Formula  Space group  Theory  Remark  Top optical phonon [cm⁻¹]
Cd₃(AsO₄)₂·2H₂O  C2/c  ML-r²SCAN  without LO-TO splitting  3374
Li₃Co₂CrO₆  P-3m1  ML-r²SCAN+U  without LO-TO splitting  659
CaPb₁₁Nb₃O₂₄  Cm  ML-r²SCAN  without LO-TO splitting  749
GeBiAs  Pm  ML-r²SCAN+rVV10  without LO-TO splitting  234
Pr3SbO7  Cmcm  ML-r²SCAN  without LO-TO splitting  747
Na₃SrFe₂(PO₄)₃  Cmcm  ML-r²SCAN+U  without LO-TO splitting  1146
Mg₂Sc₂Mn₄Sn₃O₁₆  C2  ML-r²SCAN+U  without LO-TO splitting  669
Ba₃Ni₃PtO₈  P2/m  ML-r²SCAN+U  without LO-TO splitting  618
MgTiRhGa  F-43m  ML-r²SCAN  without LO-TO splitting  318
CaTiPd₂Bi₂  I-42d  ML-r²SCAN  without LO-TO splitting  210
Sr₂ScF₇  P2₁/c  ML-r²SCAN+rVV10  without LO-TO splitting  510
MgSnO3  R3c  ML-r²SCAN  without LO-TO splitting  703
Mg3HgSe4  Pmn21  ML-r²SCAN+rVV10  without LO-TO splitting  304
Ba3Ca7SnMo3N14  Fd-3m  ML-r²SCAN  without LO-TO splitting  883
Al₄Cr₂Mo₆C₃  P31m  ML-r²SCAN  without LO-TO splitting  664
ordered Ca₃Sn₀.₆Ge₀.₄Te₄  C2/c  ML-r²SCAN+rVV10  without LO-TO splitting  208